titanium molybdenum antimonide Ti2MoSb (#123), (110) surface by ML-GGA-PBEsol -> work function 4.41 eV
ZrFeP2Pd4Pt6 (P42/mnm), (201) surface by ML-r²SCAN -> work function 4.89 eV
scandium magnesium sulfide Sc4MgS3 (#166), (01-18) surface by ML-r²SCAN -> work function 3.07 eV
nickel niobium nitride NiNbN2 (#166), (01-15) surface by ML-r²SCAN -> work function 4.33 eV
GaAu8 (I4/mmm), (411) surface by ML-r²SCAN -> work function 4.98 eV
La-Mg-Ir compound La3Mg3Ir (#227), (111) surface by ML-r²SCAN -> work function 2.80 eV
lead selenide Pb5Se6 (#12), (001) surface by ML-r2SCAN+rVV10 -> work function 4.97 eV
Ga8Ta2Cu (C2/m), (101) surface by ML-r²SCAN -> work function 4.35 eV